Estimates, from a fitted model

Each compound, then its ML-estimated elastic constant C33 [GPa]
DyKO2: 150
Zr0.87Ce0.13O2: 260
CSiTiV: 350
B2Ni (space group P6/mmm): 390
PdC (space group P63mc): 370
Br3KNi: 42
C6Ni: 350
SrSn2Ru2: 140
Re0.93As0.07: 597
B2CCu2Tb: 250
PS3Tl3: 35
Ho0.95Tm0.05VO4: 310
AuW2: 400
AlLi3O13P4: 140
Zn0.98Mn0.02F2: 180
Cr2NaO8Rb3: 58
Bi0.4Sr0.6FeO3: 240
ClHO: 20
Ta2C0.0086N0.8514: 506
CrGe2: 250